Machine-learning estimates for materials that may not exist (not simulated directly).

compound; symmetry; case; theory; remark; result
bismuth niobium molybdenum telluride (BiNb7Mo4Te32); P1; -; ML-HSE; -; predicted electronic band gap 0.55 eV
potassium osmium oxide (KOs2O8); P-1; (1 1 1) facet; ML-r²SCAN; -; WF 5.74 eV
amorphous In11Sb41Si11Te37; -; -; ML-r2SCAN+rVV10; a learned potential made the glass; formation energy 0.00 eV atom⁻¹
SrGa2S4 (strontium thiogallate); Ama2; Ga and Sr on each other's sites, charge: 0; ML-r2SCAN+rVV10; -; formation energy of a pair of neighbouring anti-site defects 3.23 eV
TeZn; P3121; (11-22) facet; ML-r2SCAN+rVV10; -; ionization potential 5.36 eV
amorphous Sn66La34 oxide; -; -; ML-r²SCAN; a learned potential made the glass; dielectric constant κ (static) 17.3
a-SiO2/a-HfO2 interface with Sr–Ge oxide interlayer (cation ratio 75:25); -; -; ML-r²SCAN; "a learned potential made the glass; this method failed a lab check; the HfO2 is largely crystalline"; ΔVT -0.923 V
film of WNi4 on InAs(110); -; -; ML-r2SCAN with HSE06 band edges; this method failed a lab check; n-type SBH -0.45 eV